Properties predicted by machine learning for real and hypothetical materials (not simulated directly).

[ML-r2SCAN+rVV10] Pt (111)/PtS (101) stack (remark: this method failed a lab check): W_sep = 2.3 J/m^2
[ML-r2SCAN+rVV10] Ta2Ni (110)/CaP (10-10) stack (remark: this method failed a lab check): W_sep = 3.1 J/m^2
[ML-r2SCAN+rVV10] Hf5Ge3 (10-10)/ferroelectric orthorhombic ZrO2 (100) stack (remark: this method failed a lab check): W_sep = 2.8 J/m^2
[ML-r2SCAN+rVV10] MnPt (110)/CdF2 (110) stack (remark: this method failed a lab check): W_sep = 1.6 J/m^2
[ML-r2SCAN+rVV10] ScTaO4 (110)/TmMg (100) stack (remark: this method failed a lab check): W_sep = 2.5 J/m^2
[ML-r2SCAN+rVV10] Si2N2O (110)/Pd7Se4 (110) stack (remark: this method failed a lab check): W_sep = 1.5 J/m^2
[ML-r2SCAN+rVV10] Fe (100)/BaS3 (001) stack, fit 2 (remark: this method failed a lab check): W_sep = 2.8 J/m^2
[ML-r2SCAN+rVV10] CuAl2 (110)/HfS2 (0001) stack (remark: this method failed a lab check): W_sep = 0.6 J/m^2
[ML-r2SCAN+rVV10] OsP2 (101)/Ge (100) stack (remark: this method failed a lab check): W_sep = 2.1 J/m^2
[ML-r2SCAN+rVV10] Pb2ZrTiO6 (110) [perovskite (100)]/LaNbO4 (110) stack (remark: this method failed a lab check): W_sep = 1.7 J/m^2
[ML-r2SCAN+rVV10] Sr3SnO (110)/Bi (0001) stack (remark: this method failed a lab check): W_sep = 0.8 J/m^2
[ML-r2SCAN+rVV10] BaS (100)/tetragonal YSi2 (001) stack (remark: this method failed a lab check): W_sep = 0.6 J/m^2
[ML-r2SCAN+rVV10] P63/mmc WS2(0001) on P-3m1 La2O3(01-11), fit 2 (remark: this method failed a lab check): W_sep = 0.4 J/m^2
[ML-r2SCAN+rVV10] TiO2 (112) (I41/amd)/Pa (110) stack (remark: this method failed a lab check): W_sep = 2.5 J/m^2
[ML-r2SCAN+rVV10] LaMg3 (110)/Mg3P2O8 (011) stack (remark: this method failed a lab check): W_sep = 0.8 J/m^2
[ML-r2SCAN+rVV10] rhombohedral Al2O3 (01-12)/LaZn5 (11-21) stack (remark: this method failed a lab check): W_sep = 1.4 J/m^2
[ML-r2SCAN+rVV10] Fm-3m CaO(100) on P63/mmc Ti2AlC(0001) (remark: this method failed a lab check): W_sep = 1.6 J/m^2
[ML-r2SCAN+rVV10] hexagonal Si3N4 (10-10)/FePt (001) stack (remark: this method failed a lab check): W_sep = 3.3 J/m^2
[ML-r2SCAN+rVV10] Ir2P (100)/Ag (111) stack (remark: this method failed a lab check): W_sep = 3.3 J/m^2
[ML-r2SCAN+rVV10] Fm-3m Au(111) on R-3m Bi2Se3(0001) (remark: this method failed a lab check): W_sep = 0.6 J/m^2
[ML-r2SCAN+rVV10] HfRu (111)/LiI (100) stack (remark: this method failed a lab check): W_sep = 1.1 J/m^2
[ML-r2SCAN+rVV10] F-43m CdSe(110) on Pm-3m RbAu(110) (remark: this method failed a lab check): W_sep = 0.7 J/m^2
[ML-r2SCAN+rVV10] Sb2Se3 (101)/MgTi2O5 (001) stack (remark: this method failed a lab check): W_sep = 0.3 J/m^2
[ML-r2SCAN+rVV10] LaSeF (10-10)/MgPdF6 (0001) stack (remark: this method failed a lab check): W_sep = 1.1 J/m^2